{"formula": "BaCa11AsPd3Pt", "sg": "Cm, no. 8", "xc": "ML-r2SCAN+rVV10", "intraband plasma frequency [eV]": 2.00}
{"formula": "Ir2ZnSn2", "sg": "P-3m1", "xc": "ML-DFT (r2SCAN)", "intraband plasma frequency [eV]": 5.18}
{"formula": "BaSrPt4", "sg": "C222_1, no. 20", "xc": "ML-DFT (r2SCAN)", "intraband plasma frequency [eV]": 3.00}
{"formula": "Pd3InSb", "sg": "P2_1/m, no. 11", "xc": "ML-DFT (r2SCAN)", "intraband plasma frequency [eV]": 4.62}